β-Al0.25In0.25Ga1.5O3/β-(Al0.75In0.25)2O3 interface, strained to β-Y2O3 (−201); an ML model of a dielectric-dependent hybrid + spin-orbit coupling (remark: this method failed a lab check); VBO (β-Al0.25In0.25Ga1.5O3 − β-Al1.5In0.5O3): 0.27 eV
YLuO3/calcium stannate interface, strained to LaGa0.25In0.75O3 (001); an ML model of a dielectric-dependent hybrid + spin-orbit coupling (remark: this method failed a lab check); VBO (YLuO3 − CaSnO3): 1.15 eV
β-Al2O3/β-In0.25Ga1.75O3 on β-Ga2O3(010); an ML model of a dielectric-dependent hybrid + spin-orbit coupling (remark: this method failed a lab check); VBO (β-Al2O3 − β-In0.25Ga1.75O3): -0.08 eV
La0.5Bi0.5AlO3/strontium titanate interface, strained to La0.5Bi0.5AlO3 (001); an ML model of a dielectric-dependent hybrid + spin-orbit coupling (remark: this method failed a lab check); VBO (La0.5Bi0.5AlO3 − SrTiO3): 0.13 eV
PbZr0.75Ti0.25O3/strontium stannate interface, strained to Sr0.5Pb0.5Hf0.75Ti0.25O3 (001); an ML model of a dielectric-dependent hybrid + spin-orbit coupling (remark: this method failed a lab check); VBO (PbZr0.75Ti0.25O3 − SrSnO3): 1.51 eV
potassium niobate/YAl0.5Lu0.5O3 interface, strained to NdGaO3 (001); an ML model of a dielectric-dependent hybrid + spin-orbit coupling (remark: this method failed a lab check); VBO (KNbO3 − YAl0.5Lu0.5O3): -0.22 eV
Ba0.5Ca0.5SnO3/lead zirconate interface, strained to PbZrO3 (001); an ML model of a dielectric-dependent hybrid + spin-orbit coupling (remark: this method failed a lab check); VBO (Ba0.5Ca0.5SnO3 − PbZrO3): -1.34 eV
β-(Al0.25Ga0.75)2O3/β-Al0.25In0.25Ga1.5O3 interface, strained to β-In0.5Ga1.5O3 (010); an ML model of a dielectric-dependent hybrid + spin-orbit coupling (remark: this method failed a lab check); VBO (β-Al0.5Ga1.5O3 − β-Al0.25In0.25Ga1.5O3): 0.08 eV